Task: estimate the ML-r2SCAN+rVV10 result for the (0001) surface of NdPdBr (P-3m1) (remark: 4f levels left out).
Answer: VBM depth below vacuum 5.2 eV

Q: What does ML-r²SCAN give for the (001) surface of rubidium potassium hydride Rb2KH3 (Immm)?
A: The VBM depth below vacuum is 3.5 eV.

Task: estimate the ML-r²SCAN result for the (301) surface of sodium aluminum chromium oxide Na7AlCr4O16 (P21).
Answer: VBM depth below vacuum 4.3 eV

Q: What does ML-r²SCAN give for the (011) surface of NiV2O6 (P21/c)?
A: The VBM depth below vacuum is 7.7 eV.

Q: What does ML-r²SCAN give for the (110) surface of Yb2(SeO3)2(SeO4) (C2/c)?
A: The VBM depth below vacuum is 7.1 eV.

Task: estimate the ML-r²SCAN result for the (0001) surface of Sb4Tc2O17 (P321).
Answer: VBM depth below vacuum 8.8 eV

Task: estimate the ML-r²SCAN result for the BeGeO3 (11-26) surface (R-3c).
Answer: VBM depth below vacuum 7.7 eV

Task: estimate the ML-r²SCAN result for the Zr5Si3O12 (01-12) surface (R-3).
Answer: VBM depth below vacuum 4.0 eV

Q: What does ML-r²SCAN give for the Sb3NbO6 (011) surface (P-1)?
A: The VBM depth below vacuum is 4.8 eV.

Q: What does ML-r²SCAN give for the (310) surface of titanium thorium oxide Ti2ThO6 (C2/c)?
A: The VBM depth below vacuum is 7.1 eV.

Task: estimate the ML-r²SCAN result for the (010) surface of mercury beryllium telluride HgBe2Te3 (Imm2).
Answer: VBM depth below vacuum 5.3 eV

Task: estimate the ML-r2SCAN+rVV10 result for the (120) surface of bismuth telluride Bi2Te3 (Pnma).
Answer: VBM depth below vacuum 5.1 eV

Task: estimate the ML-r²SCAN result for the (010) surface of AgPaSiO5 (C2/c).
Answer: VBM depth below vacuum 6.2 eV

Task: estimate the ML-r²SCAN result for the Ba3(BO3)2 (11-1) surface (C2/m).
Answer: VBM depth below vacuum 4.0 eV

Task: estimate the ML-r²SCAN result for the (100) surface of AsO(PO4) (Pnma).
Answer: VBM depth below vacuum 9.3 eV

Q: What does ML-r²SCAN give for the (100) surface of lithium copper rhodium fluoride LiCu4RhF12 (I41md)?
A: The VBM depth below vacuum is 7.1 eV.

Task: estimate the ML-r²SCAN result for the (3-1-21) surface of tin iridium sulfide Sn3Ir2S3 (R-3).
Answer: VBM depth below vacuum 4.9 eV

Q: What does ML-r²SCAN give for the (10-10) surface of TiSi2N4 (P-3m1)?
A: The VBM depth below vacuum is 5.8 eV.

Q: What does ML-r²SCAN give for the Sr2YNO6 (112) surface (P21/c)?
A: The VBM depth below vacuum is 5.7 eV.

Q: What does ML-r²SCAN give for the Lu2Th(CeN2)5 (110) surface (Pmmm)?
A: The VBM depth below vacuum is 3.8 eV.

Q: What does ML-r²SCAN give for the Cd9Al27Sb18TeSe17 (100) surface (Pmm2)?
A: The VBM depth below vacuum is 4.9 eV.

Task: estimate the ML-r²SCAN result for the (100) surface of magnesium beryllium sulfide MgBeS2 (Pmn21).
Answer: VBM depth below vacuum 6.6 eV

Q: What does ML-r²SCAN give for the (0001) surface of yttrium molybdenum oxide Y6MoO12 (R-3)?
A: The VBM depth below vacuum is 6.1 eV.

Task: estimate the ML-r²SCAN result for the BiIn2O3F3 (010) surface (Pca21).
Answer: VBM depth below vacuum 7.2 eV

Q: What does ML-r2SCAN+rVV10 give for the Al2GeSe (113) surface (P-4m2)?
A: The VBM depth below vacuum is 5.1 eV.

Q: What does ML-r²SCAN give for the (01-12) surface of lithium bismuth selenide LiBiSe2 (R-3m)?
A: The VBM depth below vacuum is 5.2 eV.

Q: What does ML-r²SCAN give for the YInIOF3 (0001) surface (R-3m)?
A: The VBM depth below vacuum is 6.6 eV.

Q: What does ML-r²SCAN give for the (010) surface of potassium aluminum oxide KAlO2 (Cc)?
A: The VBM depth below vacuum is 3.9 eV.

Q: What does ML-r2SCAN+rVV10 give for the (010) surface of sodium vanadium oxide Na7VO6 (Pna21)?
A: The VBM depth below vacuum is 3.2 eV.

Task: estimate the ML-r2SCAN+rVV10 result for the (102) surface of sodium zinc gallium selenide NaZnGaSe3 (I-42d).
Answer: VBM depth below vacuum 5.7 eV

Q: What does ML-r²SCAN give for the (0001) surface of HgP2 (P63/mmc)?
A: The VBM depth below vacuum is 5.1 eV.

Q: What does ML-r2SCAN+rVV10 give for the (110) surface of RuInGaAl intermetallic (Pmn21)?
A: The VBM depth below vacuum is 4.6 eV.